ML estimates for possibly hypothetical materials (not calculations).

When K2ThI5Cl [P3, #143] is calculated with ML-r²SCAN+rVV10, the me* in the ab plane is 9.7 m₀. When Sr2Ni2OS2F2 [I4/mmm] is calculated with ML-DFT (r2SCAN), the me* in the ab plane is 1.51 m₀. We ran ML-DFT (r2SCAN) on ScFS [P-6m2, #187] and found that its me* in the ab plane is 0.87 m₀. When IrF4 [I41/a] is calculated with ML-DFT (r2SCAN), the me* in the ab plane is 22.4 m₀.